Q: What does an ML model of the study of adsorption in HSE06 (starting from r2SCAN's structures) give for the (113) facet of LiNi₄Al₃ (space group #123)?
A: The E_ads(H) from HSE06 is -0.85 eV.

Task: estimate the ML-r²SCAN result for Nd4SiGeO10 (space group P63mc).
Answer: G 60 GPa

Q: What does ML-r²SCAN give for the interface between Ti₃Ir and aluminum nitride (0001̄)?
A: The specific interface energy γi is 1.51 J m⁻².

Task: estimate the ML-HSE result for RbYO₂ (space group #194).
Answer: predicted band-gap energy 5.13 eV

Q: What does ML-r²SCAN give for Sr₄Au (space group #8)?
A: The predicted band-gap energy is 0.00 eV.

Task: estimate the ML-r²SCAN result for the interface between nickel triphosphide and gallium nitride (0001).
Answer: specific interface energy γi 1.58 J m⁻²

Q: What does ML-r2SCAN+rVV10 give for Al₆(S₃H₈N₆)Cl₂₀·2H₂O (space group #1)?
A: The bulk modulus B is 12.9 GPa.

Q: What does ML-HSE06 + spin-orbit coupling give for In0.25Ga0.75Sb/In0.8125Al0.1875As on GaSb(001) (remark: this method failed a lab check)?
A: The Ec(In₀.₈₁₂₅Al₀.₁₈₇₅As) - Ec(In₀.₂₅Ga₀.₇₅Sb) is -0.55 eV.

Q: What does ML-r²SCAN give for the (111) facet of SrMg₂GeSi (space group #129)?
A: The work function is 3.43 eV.

Task: estimate the ML-HSE result for CuAlGeSe4 (space group I-4).
Answer: predicted band-gap energy 2.04 eV

Task: estimate the ML-r²SCAN result for amorphous La44Al34Hf22 oxynitride with 23% N (remark: a learned potential made the glass).
Answer: low-frequency dielectric constant 19.6

Task: estimate the ML-r2SCAN+rVV10 result for the (101̄4) facet of SrGa₂Sb₂ (space group #166).
Answer: E_surf 0.56 J m⁻²

Q: What does ML-r²SCAN give for the interface between platinum dialuminide and gallium arsenide (110)?
A: The specific interface energy γi is 0.97 J m⁻².

Q: What does ML-r²SCAN give for BaSr2Cr4 (space group Immm)?
A: The bulk modulus B is 25.2 GPa.

Task: estimate the ML-r²SCAN result for C7H15B10N (space group Cm).
Answer: static εr 3.62

Task: estimate the ML-r2SCAN+rVV10 result for melt-quenched amorphous 66.1La₂O₃-12.5Al₂O₃-21.4TiO₂ (mol%) (remark: a learned potential made the glass).
Answer: gravimetric density 5.72 g/cm³